Predictions of a model fitted to DFT for materials that may not exist (not simulated directly):

Within ML-r2SCAN, Sr3Rh3Y2La (Amm2, No. 38) is found to have an interband ε2 (2 eV) of 16.6.
Within ML-r2SCAN, Cs2Sb4O7 (P1, No. 1) is found to have a vibrational free energy (50 K) of 48.3 meV/atom.